Calculated results with some random noise added

When the first-neighbour pair formed by Nb occupying one Hf site and C at a site normally held by O in monoclinic HfO2 is calculated with approximate HSE06, the binding energy for C_O(+1) + Nb_Hf(+1) → C_O–Nb_Hf(+2) is 0.85 eV. When a complex of Hf on the Al site and a missing Al atom in alpha-Al2O3 is calculated with approximate HSE06 (remark: v_Al can rearrange into a lower defect), the fixed-charge binding energy (q = +1) is 1.51 eV. We ran approximate HSE06 on the S_O-V_O pair in monoclinic Ga2O3 and found that its binding energy for all-neutral constituents is 0.14 eV. When a complex of phosphorus in place of one selenium atom and a phosphorus atom occupying a selenium site in bulk 2H-WSe2 is calculated with approximate HSE06 (remark: P_Se–P_Se(-2) has its parts in two layers), the binding energy (positive if they attract) (P_Se(-1) + P_Se(-1) → P_Se–P_Se(-2)) is 0.12 eV. When the nearest-neighbour configuration of substitutional Sn on the Ga site and the As_N substitutional defect in hexagonal GaN is calculated with approximate HSE06, the binding energy (positive if they attract) (As_N(0) + Sn_Ga(+1) → As_N–Sn_Ga(+1)) is -0.35 eV. We ran approximate HSE06 on the 1NN complex of N at a site normally held by Ge with B occupying one Ge site in germanium and found that its binding energy associated with B_Ge(-1) + N_Ge(+1) → B_Ge–N_Ge(0) is -0.23 eV. We ran approximate HSE06 on the F-on-O substitution and the Mo-on-In substitution side by side in bixbyite In2O3 and found that its neutral complex dissociation energy is -0.29 eV. We ran approximate HSE06 on P on Si's site next to a vacancy of Hf in zircon-type HfSiO4 (remark: P_Si–v_Hf can rearrange into a lower defect) and found that its stabilization energy of the pair in P_Si(+1) + v_Hf(-2) → P_Si–v_Hf(-1) is 1.21 eV.